crystal  symmetry  functional  result
TlSr2Nb3O10  P4/mmm  ML-DFT-r2SCAN  electron effective mass 0.46 electron masses
NpIn2TlCl8  P2/m, monoclinic  ML-r²SCAN+rVV10  hole mass 4.2 m_e